{"formula": "Zr₂TeW₁₂Se", "sg": "Immm, orthorhombic", "xc": "ML-r2SCAN", "reflectance at a wavelength of 550 nm [%]": 53}
{"formula": "BaRh₂MgAs", "sg": "I4mm, tetragonal", "xc": "ML-r2SCAN", "reflectance at a wavelength of 550 nm [%]": 48}
{"formula": "Ca₃V₄Al₁₂", "sg": "P6₃/mmc, hexagonal", "xc": "ML-r2SCAN", "reflectance at a wavelength of 550 nm [%]": 53}
{"formula": "Hf2Nb4SbAs", "sg": "P3m1", "xc": "ML-r2SCAN", "reflectance at a wavelength of 550 nm [%]": 54}
{"formula": "Pd₃Sn₂As", "sg": "Cmcm, orthorhombic", "xc": "ML-r2SCAN", "reflectance at a wavelength of 550 nm [%]": 63}
{"formula": "Au3Mg2N", "sg": "Cmmm", "xc": "ML-r2SCAN", "reflectance at a wavelength of 550 nm [%]": 57}
{"formula": "Hf4ScCoAg2Sb7", "sg": "P4/m", "xc": "ML-r2SCAN", "reflectance at a wavelength of 550 nm [%]": 48}
{"formula": "InCo₁₅SnIr₃Ru", "sg": "Fdd2, orthorhombic", "xc": "ML-r2SCAN", "reflectance at a wavelength of 550 nm [%]": 62}